Properties predicted by machine learning for known or invented materials (not first-principles results)

monoclinic BaZnB2O5 in C2 | ML-HSE06 | high-frequency dielectric constant 2.78
triclinic MnP4O11 in P-1 | ML-HSE06 | high-frequency dielectric constant 2.41
trigonal Ba2H2S in P-3m1 | ML-r2SCAN | high-frequency dielectric constant ε∞ (r2SCAN) 4.13
trigonal Ag2Zr(PO4)2 in P-3 | ML-HSE06 | high-frequency dielectric constant 3.01